Rough figures, taken from calculations and perturbed at random.

The approximate r²SCAN+rVV10 with HSE06 band edges result for the conduction band step from RbCaF3 to CaBr2 of Pnnm CaBr2(010) on Pm-3m RbCaF3(100) is about 1.2 eV.
Note on Pb in place of Ge or Si at the interface of Si0.75Ge0.25 on Si(001) (1.69×10¹⁴ per cm²) (remark: the alloy is an ordered stand-in): band line-up shift (Si0.75Ge0.25 minus Si) with approximate hybrid DFT (HSE06) is about 0.01 eV.
According to approximate hybrid DFT (HSE06), the migration barrier E_m in the [0 1 0] direction for Cu migration by the interstitial mechanism in Al2O3 (C2/m, θ-phase, charge +1) equals about 0.1 eV.
For reference, the approximate HSE06+SOC valence band step from MgSe to GaP0.5Sb0.5 for the GaP0.5Sb0.5–MgSe heterointerface, (110) orientation, at the in-plane lattice constant of InP is 2.12 eV.
